Estimates, from a fitted model

# ML-estimated volume per atom V₀ [Å³ per atom]; ML-estimated bulk modulus B [GPa]; ML-estimated Debye temperature θ_D [K]; ML-estimated enthalpy of formation [eV/atom]
Li2V2P2O11 [P21/c] is 11.23 59 519 -2.47
Zn3Al2Ge6O18 is 12.37 134 500 -2.20
AgSnTb is 23.5 72 268 -0.61
K2H5C6SFO5 is 12.16 16.1 273 -0.85
ZnCr15Ag3S25 is 17.96 93 325 -0.83
LaPd2 is 19.66 108 218 -0.85
Na2ZnSn4O10 is 12.10 140 462 -1.94
Gd2C4As9N12Cl23 is 24.3 12.0 169 -0.58
TiAsHO4 is 12.21 39.7 357 -2.06
NaKY2F8 is 13.89 65 381 -4.01
ZnPH4VO4 is 10.24 52 389 -1.42
H6C3Zr2SO3Cl3 is 15.18 14.8 240 -1.20
Pr3Fe5S12 is 20.2 57 293 -1.27
Zr0.25La0.75PtSi is 20.1 139 264 -1.16
GeK2Li is 33.9 13.4 197 -0.23
CaMoCl7 is 26.9 13.4 180 -1.54